Task: estimate the ML-r2SCAN meta-GGA result for a neutral Mo vacancy defect in Mo3Sn2 [Pnma] (Mo-rich).
Answer: E_f (unrelaxed) 0.99 eV

Q: What does ML-r2SCAN+rVV10 give for Lu10H20ClNO3 [Cc]?
A: The estimated smallest direct band-gap energy E_g,dir is 3.11 eV.

Q: What does ML-r2SCAN+rVV10 give for PdAlCl5 [C2/c]?
A: The E_coh is 3.42 eV/atom.

Q: What does ML-r2SCAN meta-GGA give for CaLaIn3Sn12Ge2 [P4/mmm]?
A: The bulk modulus (K) is 49 GPa.